Task: estimate the ML-HSE result for BaAg₂Mo₂O₈ [P1, no. 1].
Answer: electronic polarisability 23.1 Å³ per formula unit